These notes report only estimates from a machine-learned model of what the named methods would give, not calculations or measurements. Some random noise has been added.

Going by estimated r2SCAN+rVV10, the relaxed work of separation for an overlayer of Mo(110) on BaO-terminated BaTiO3(001) with sulfur at 12.6 atoms per nm² at the buried interface (remark: this method failed a lab check: a work of adhesion's change between two substrates) should be about 0.41 J/m^2.
In the estimated r2SCAN+rVV10 description of the Rh(111)/BeAl2O4(100) stack with 1.0e15 atoms/cm² of hydrogen between the layers (remark: this method failed a lab check: a work of adhesion's change between two substrates), the work of separation is 1.2 J/m^2.
With the estimated r2SCAN+rVV10 functional, the interfacial work of separation (both surfaces relaxed, impurity retained by the one that binds it more strongly) for Cu(111) on Nb-terminated NbB2(0001) with 1.3e15 atoms/cm² of oxygen trapped beneath the film (remark: this method has passed no lab check, and failed one on pairs that react) works out to 1.2 J/m^2.
Question: For the K(110)/LaB6(111) interface with manganese at 4.0 atoms per nm² (remark: not checked against measurements), what is the relaxed work of separation (impurity left on the energetically preferred surface) in estimated r2SCAN meta-GGA? Answer: about 0.7 J/m^2.
Question: For the W(110)/PtSi(111) junction incorporating 4.5 atoms of sulfur per square nanometre (remark: not checked against measurements), what is the relaxed work of separation (impurity left on the energetically preferred surface) in estimated r2SCAN meta-GGA? Answer: 1.1 J/m^2.
For reference, the estimated r2SCAN+rVV10 relaxed work of separation (cost per unit area of detaching the film, with the impurity on the more favourable face) for the Sn(100)/Hf-terminated HfB2(0001) boundary decorated with nitrogen at an areal density of 4.9 nm^-2 (remark: this method has passed no lab check, and failed one on pairs that react) is about 1.8 J/m^2.
What does estimated r2SCAN+rVV10 give for the interfacial work of separation of the Au(111)/Y2SiO5(-111) interface after the addition of 5.3e14 sulfur atoms per square centimetre (remark: this method failed a lab check: a work of adhesion's change between two substrates)? 0.34 J/m^2.
In the case of the Sb(0001)/C-terminated W2C(110) boundary decorated with 3/4 ML of fluorine (remark: not checked against measurements), the film-substrate work of separation (including relaxation, with the impurity remaining on the surface where it is more stable) from estimated r2SCAN meta-GGA is 0.3 J/m^2.
The estimated r2SCAN meta-GGA relaxed interfacial work of separation for the Cu(001)-on-rock salt-structured TaN(001) interface carrying 3/4 ML of sulfur (remark: not checked against measurements) is 1.73 J/m^2.
Our estimated r2SCAN meta-GGA estimate of the relaxed work of separation (cost per unit area of detaching the film, with the impurity on the more favourable face) for V(110) on PbF2(111) with 11.1 atoms of fluorine per square nanometre where the two meet (remark: not checked against measurements) is about 0.55 J/m^2.
Within the estimated r2SCAN meta-GGA approximation, the relaxed separation work (lower of the values for leaving the impurity on the film or on the substrate) for Cu(111)/ZrO2-terminated BaZrO3(001) with an amount of chlorine equivalent to 0.60 ML between film and substrate (remark: not checked against measurements) takes the value about 0.2 J/m^2.
We consider Pt(001) on Li-terminated LiAlO2(101) with 0.19 ML of sulfur trapped beneath the film (remark: not checked against measurements), for which the estimated r2SCAN meta-GGA relaxed work of separation is 0.4 J/m^2.
With exchange and correlation described by estimated r2SCAN meta-GGA, the interfacial work of separation (both surfaces relaxed, impurity retained by the one that binds it more strongly) for an interface holding boron at a coverage of 0.20 ML between Ag(001) and MgF2(100) (remark: not checked against measurements) is 0.2 J/m^2.
This section concerns the Tl(0001)/CoSi(001) interface after the addition of boron at a coverage of 0.44 ML (remark: not checked against measurements), whose work of adhesion (energy per area to part the interface into relaxed surfaces, leaving the impurity where the energy is lower) in estimated r2SCAN meta-GGA is 1.2 J/m^2.
Result for Cu(111) bonded to YF3(010) with titanium at 10.8 atoms per nm² in between (remark: not checked against measurements), estimated r2SCAN meta-GGA level, impurity-modified work of separation: about 1.0 J/m^2.
